formula; symmetry; case; functional; remark; result
Rb2PbCd2Te4 (rubidium lead cadmium telluride); #1; -; ML-r²SCAN+rVV10; -; mean electron effective mass 0.5 m_e
interface of InxGa1−xAs (x = 0.625) with In0.3125Ga0.6875As0.0625P0.9375, (001) orientation, at the in-plane lattice constant of In0.25Ga0.75P; -; -; ML-HSE06 + SOC; this method failed a lab check; hole barrier from the first layer into the second 0.7 eV
Ba2Cu(CO3)3(30-1) surface; #5; -; ML-r2SCAN meta-GGA; -; ionization energy 5.5 eV
Bi; #166; dilute solid solution of selenium; ML-r²SCAN+rVV10; -; heat of solution from its element -0.1 eV
MgWO4(010)/CoAl(110) interface; -; -; ML-r²SCAN+rVV10 with HSE06 band edges; -; electron barrier 0.7 eV
Nd2O3 (neodymium oxide); #12; (100)-oriented surface, from the bulk band edges; ML-r2SCAN meta-GGA; 4f levels left out; ionization energy 5.3 eV
La; #194; dilute solid solution of manganese; ML-r2SCAN meta-GGA; -; heat of solution from its element 0.6 eV
Pt3Te4 contact on O-terminated diamond(110); -; -; ML-r2SCAN meta-GGA; -; interface energy 2.2 J/m²
tetragonal ZnGeAs2(110)/tetragonal Si3Ge(110) [diamond structure (100)] interface; -; -; ML-r²SCAN+rVV10 with HSE06 band edges; -; valence offset (film less substrate) 0.1 eV
NaYAg3Sc3Se8; #12; Sn_Se defect; ML-DD-RSH-CAM; further charges may be stable; transition level above valence band (0/-1) 1.2 eV
orthorhombic RuB2(110) on orthorhombic BiGaO3(001); -; -; ML-r²SCAN+rVV10 with HSE06 band edges; this method failed a lab check; electron barrier 0.7 eV
Ti2TaO2N3; #63; Al_Ti defect; an ML model of the study of a defect (r²SCAN, against HSE06's band edges); further charges may be stable; defect's formation energy in mid-gap, under the growth that favours it 1.6 eV
interface of β-AlGaO3 with β-(AlxGa1−x)2O3 (x = 0.75), (010) orientation, at the in-plane lattice constant of β-Ga2O3; -; -; an ML model of a dielectric-dependent hybrid + SOC; this method failed a lab check; electron barrier from the first layer into the second 0.4 eV
Pd8GaSe2 (palladium gallium selenide); #12; -; ML-r2SCAN meta-GGA; -; predicted band gap 0.0 eV
Nd4Sb3Pd3RhAu; Cm; -; ML-r2SCAN meta-GGA; -; bulk modulus 94 GPa
cubic LuRh2(110) on cubic ScAuSn(110); -; -; ML-r²SCAN+rVV10 with HSE06 band edges; this method failed a lab check; electron barrier 0.3 eV